Estimates for ideal, clean interfaces

{"compound": "Pna21 ZnCl2(010) on P42/mnm MgF2(110)", "method": "ML-predicted r²SCAN+rVV10", "work of separation [J/m²]": 0.6}
{"compound": "hexagonal Hf5Ge3(0001)/trigonal Ta2C(10-10) junction", "method": "ML-predicted r²SCAN+rVV10", "work of separation [J/m²]": 4.8}
{"compound": "F-43m BeSe(110) on P212121 Ag2GeO3(011)", "method": "ML-predicted r²SCAN+rVV10", "work of separation [J/m²]": 0.7}
{"compound": "SiO2(001) [I-42d]/tetragonal SmSF(001) junction", "method": "ML-predicted r²SCAN+rVV10", "work of separation [J/m²]": 1.3}
{"compound": "Pnnm CrB4(100) on P63/mmc Ti3Al(20-21)", "method": "ML-predicted r²SCAN+rVV10", "work of separation [J/m²]": 6.7}
{"compound": "tetragonal BaNb4O6(001)/hexagonal SrAs(10-10) junction", "method": "ML-predicted r²SCAN+rVV10", "remark": "this method failed a lab check: work of separation", "work of separation [J/m²]": 1.3}
{"compound": "Ga(010)/SrO-terminated SrTiO3(001)", "method": "ML-predicted r²SCAN+rVV10", "remark": "this method failed a lab check: a work of adhesion's change between two substrates", "work of separation [J/m²]": 0.7}
{"compound": "P-3m1 Ag2BaS2(10-11) on I-42d MgSiAs2(001)", "method": "ML-predicted r²SCAN+rVV10", "work of separation [J/m²]": 0.4}
{"compound": "P63/mmc Ti2AlC(0001) on Fd-3m HfMo2(111)", "method": "ML-predicted r²SCAN+rVV10", "work of separation [J/m²]": 5.5}
{"compound": "CsCl-type HoMg(100)/cubic Sr3SnO(110) junction", "method": "ML-predicted r²SCAN+rVV10", "work of separation [J/m²]": 1}
{"compound": "Pnma TiB(101) on P4/mbm Nb3B2(110)", "method": "ML-predicted r²SCAN+rVV10", "work of separation [J/m²]": 4.4}
{"compound": "B2 SmRh(100)/pyrochlore Bi2Ru2O7(100) junction", "method": "ML-predicted r²SCAN+rVV10", "work of separation [J/m²]": 4.5}
{"compound": "Fm-3m TiN(100) on C2/m In2Ge2O7(010)", "method": "ML-predicted r²SCAN+rVV10", "remark": "this method failed a lab check: work of separation", "work of separation [J/m²]": 1.4}
{"compound": "L12 NbRh3(100)/tetragonal Mo2N(001) junction", "method": "ML-predicted r²SCAN+rVV10", "work of separation [J/m²]": 4.1}
{"compound": "cubic PrH2(110)/B2 ThTe(111) junction", "method": "ML-predicted r²SCAN+rVV10", "work of separation [J/m²]": 1.5}
{"compound": "body-centered cubic Na(110)/tetragonal V8N(110) junction", "method": "ML-predicted r²SCAN+rVV10", "work of separation [J/m²]": 1.3}
{"compound": "cubic CoSi(100)/orthorhombic inverse perovskite Sr3SiO(010) junction", "method": "ML-predicted r²SCAN+rVV10", "remark": "this method failed a lab check: work of separation", "work of separation [J/m²]": 1.5}
{"compound": "Fm-3m AcH2(110) on Fm-3m ThGe(100)", "method": "ML-predicted r²SCAN+rVV10", "work of separation [J/m²]": 1.3}
{"compound": "cubic K2PtCl6(100)/trigonal CdAs2O6(10-10) junction", "method": "ML-predicted r²SCAN+rVV10", "work of separation [J/m²]": 0.3}
{"compound": "P63/mmc Ta2GaC(0001) on P63/mmc YSF(0001)", "method": "ML-predicted r²SCAN+rVV10", "remark": "this method failed a lab check: work of separation", "work of separation [J/m²]": 1.2}
{"compound": "rhombohedral PdCoO2(0001)/cubic PbF2(111) junction", "method": "ML-predicted r²SCAN+rVV10", "remark": "this method failed a lab check: work of separation", "work of separation [J/m²]": 1.3}
{"compound": "B2 HoHg(100)/monoclinic TaSe3(001) junction", "method": "ML-predicted r²SCAN+rVV10", "work of separation [J/m²]": 2.6}
{"compound": "Pnnm CrB4(100) on P63/mcm Zr5Al3C(10-10)", "method": "ML-predicted r²SCAN+rVV10", "work of separation [J/m²]": 4.7}
{"compound": "monoclinic ZnV2O6(001)/cubic ZrO2(111) junction", "method": "ML-predicted r²SCAN+rVV10", "work of separation [J/m²]": 1.2}